These notes report only estimates from a machine-learned model of what the named methods would give, not calculations or measurements. Some random noise has been added.

The surrogate HSE06 hybrid DFT prediction for the binding energy of the complex (energy cost of separating the pair) for neutral defects of interstitial C adjacent to a S substitutional in silicon-I is about 2.15 eV.
The entry for the boron–zirconium complex (B(Ge)–Zr(Ge)) in diamond-cubic Ge (Fd3̄m, No. 227) records the surrogate HSE06 hybrid DFT binding energy (positive if they attract) (between neutral defects) as 0.5 eV.
Modelling TiAl(101) on TaN-terminated ε-Fe2N-structured Ta2N(11-21) with N at 0.25 monolayer coverage between them (remark: not checked against measurements) with surrogate r2SCAN meta-GGA, one finds that the relaxed work of adhesion is 2.7 J m⁻².
For reference, the surrogate r2SCAN+rVV10 relaxed work of separation for In(101) bonded to FeB-structured TiSi(001) with 9.3 atoms/nm² of Cl in between (remark: this method has passed no lab check, and failed one on pairs that react) is 0.7 J m⁻².
Note on one Nb atom in an interstitial position held at a vacancy whose nearest neighbours include four Ga in α-Ge: interstitial detachment energy (cost of moving the added interstitial far from the cluster, all species neutral) with surrogate HSE06 hybrid DFT is 2.27 eV.
The surrogate HSE06 hybrid DFT result for the pairing energy (positive means attraction) for neutral defects of titanium at an interstitial site adjacent to substitutional rhenium on the tungsten site in 2H-tungsten disulphide is 1.2 eV.
For the binding energy (positive if they attract) (between neutral defects) for a defect pair of a substitutional selenium impurity at the silicon site and a substitutional oxygen impurity at the germanium site (SeSi–OGe) in zinc-blende SiGe (atomically ordered alloy), the surrogate HSE06 hybrid DFT value is about 2.2 eV.
We consider an interstitial O atom at the interface of SiGe(001) with an overlayer of LaIr2 (remark: an idealized interface), for which the surrogate r2SCAN meta-GGA solute segregation energy (energy with the dopant at its preferred interface site less that with it in the semiconductor) is about -2.7 eV.
The surrogate r2SCAN meta-GGA prediction for the work of separation of the Pt(111)/wolframite-structured InTaO4(-111) interface after the addition of 6.3 atoms of C per square nanometre (remark: not checked against measurements) is about 0.7 J m⁻².
What does surrogate r2SCAN meta-GGA give for the relaxed work of adhesion of a film of Pb(111) on ruthenium diboride-structured RuB2(110) with C at 0.40 monolayer coverage at the interface (remark: not checked against measurements)? 1.3 J m⁻².
The surrogate HSE06 hybrid DFT capture energy (drop in energy on adding one neutral interstitial to the neutral cluster) for a monovacancy with two Zn substituted in its first shell in diamond cubic Si (Fd-3m) with a single N interstitial attached is 4.04 eV.
For Co(0001) on rock salt-structured TiC(110) with H at a dose of 1.4e15 cm^-2 where the two meet (remark: this method has passed no lab check, and failed one on pairs that react), the work of separation after relaxation at the surrogate r2SCAN+rVV10 level of theory is 2.59 J m⁻².
In the surrogate HSE06 hybrid DFT description of Pt at an interstitial site neighboring Se replacing N in h-boron nitride, the binding energy (positive if they attract) (between neutral defects) is 2.0 eV.
Question: For the complex formed by a B interstitial defect and Ga-site P in beta-Ga2O3 (C2/m), what is the pair binding energy (neutral defects, isolated defects minus complex) in surrogate HSE06 hybrid DFT? Answer: about 0.4 eV.
The surrogate r2SCAN meta-GGA segregation energy (best interface site versus semiconductor bulk, negative values favour pile-up) for the Mo/Si(001) heterointerface hosting one Nb atom in an interstitial position (remark: an idealized interface) is -1.9 eV.
Next is Bi_Se-Moᵢ in 2H-WSe₂, where surrogate HSE06 hybrid DFT puts the Eb (neutral pair from neutral constituents, positive means attraction) at 0.8 eV.
Modelling Sc on Si's site next to interstitial Al in diamond cubic Si (Fd-3m) with surrogate HSE06 hybrid DFT, one finds that the binding energy (positive if they attract) (between neutral defects) is about 2.1 eV.
